Please note that all values here are machine-learned estimates of the indicated method's results, not actual calculations or measurements. Some random noise has been added.

We consider Ta5Si3 on Si(111) with the Ru_i defect at the interface (remark: an idealized interface), for which the ML-estimated DFT-r2SCAN dopant segregation energy (best interface site relative to the semiconductor interior, negative if the interface is preferred) is -2.3 eV.
The solute segregation energy (energy with the dopant at its preferred interface site less that with it in the semiconductor) that ML-estimated DFT-r2SCAN assigns to the carbon interstitial where Pd2Ge meets SiGe(001) (remark: an idealized interface) is about -1.5 eV.
This section concerns the iron interstitial placed at the Pd-on-Si(110) interface (remark: an idealized interface), whose interface segregation energy (referenced to the dopant inside the semiconductor, negative if the best interface site attracts it) in ML-estimated DFT-r2SCAN is -2.63 eV.
At the ML-estimated DFT-r2SCAN level, the segregation energy (dopant energy at the best interface site minus that inside the semiconductor) for TiAl2 on Si(110) with an extra oxygen atom between lattice sites at the interface (remark: an idealized interface) is -1.2 eV.
The predicted bulk-to-interface segregation energy for an interface between W and Si(111) containing the platinum interstitial (remark: an idealized interface), using ML-estimated DFT-r2SCAN, is -2.4 eV.
The table lists the ML-estimated DFT-r2SCAN bulk-to-interface segregation energy for one arsenic atom in place of a host Si atom at the interface of Si(110) with an overlayer of Re (remark: an idealized interface) as -0.4 eV.
Note on gallium on a host lattice site at the interface of Si(001) with an overlayer of ZrW2 (remark: an idealized interface): interfacial dopant segregation energy with ML-estimated DFT-r2SCAN is about -0.8 eV.
